To the reader: each result here is what a machine-learned model estimates the named functional would give, not a calculation or measurement. Some random noise has been added.

The segregation energy per atom (most stable interface position minus a position inside the semiconductor) that ML-DFT-r2SCAN assigns to copper at an interstitial site at the SiGe(100) face beneath a layer of amorphous Hf$_{0.7}$Al$_{0.3}$O$_{1.59}$N$_{0.18}$ (remark: an idealized interface; a learned potential made the glass) is -1.0 eV.
Turning to a substitutional selenium atom at the titanium monoselenide/silicon(100) interface (remark: an idealized interface), the ML-DFT-r2SCAN interfacial segregation energy (energy at the preferred interface site, taking the semiconductor interior as zero) amounts to about -2.4 eV.
The best-site segregation energy (interface minus semiconductor interior) obtained with ML-DFT-r2SCAN for strontium monogermanide (relaxed from COD 2311053) on silicon(110) with an extra chlorine atom between lattice sites at the interface (remark: an idealized interface) is about -4.5 eV.
The separation energy per unit area (after relaxation, impurity kept on the side that minimizes the energy) obtained with ML-DFT-r2SCAN for bismuth(0001) on B-terminated aluminium diboride-type hafnium diboride (0001) with a sheet density of 4.5e14 manganese atoms per cm² where the two meet (remark: not checked against measurements) is 1.13 J/m2.
For a nearest-neighbor Co<sub>i</sub>–Zn<sub>i</sub> pair in zinc blende gallium(III) antimonide (F-43m), the binding energy E<sub>b</sub> (neutral defects, isolated defects minus complex) expected from ML-DFT-HSE06 is 1.5 eV.
For an interface holding an amount of fluorine equivalent to 1 ML between silver(001) and rutile-type magnesium fluoride (100) (remark: not checked against measurements), the work of separation at the ML-DFT-r2SCAN level of theory is 0.9 J/m2.
According to ML-DFT-r2SCAN, the work of separation for an overlayer of tin(100) on alumina(0001) (corundum type) with hydrogen at 0.42 monolayer coverage at the buried interface (remark: not checked against measurements) equals 0.1 J/m2.
The table lists the ML-DFT-HSE06 binding energy of the complex (neutral defects, positive means attraction) for the Cu-As pair (CuHf–AsO) in m-HfO2 as 4.1 eV.
